GdNb7O19 (P1), temperature: 300 by ML-r²SCAN => mean κ_lat at 300 K with no phonon–isotope scattering (r2SCAN phonon BTE) 2.59 W/m·K
AgP2 (P21/c) by ML-r²SCAN => mean κ_lat at 300 K with no phonon–isotope scattering (r2SCAN phonon BTE) 1.20 W/m·K